Machine-learning estimates, not calculations

When a complex of Cl occupying one N site and Co at an interstitial site at nearest-neighbour separation in wurtzite AlN in P63mc is calculated with ML-predicted HSE06, the binding energy (Fermi level at mid-gap) is -1.22 eV. We ran ML-estimated HSE06 on the nearest-neighbour configuration of Ge substituting for Si and an interstitial Be atom in diamond cubic Si in Fd-3m and found that its binding energy with the Fermi level at the valence band's top is -0.04 eV.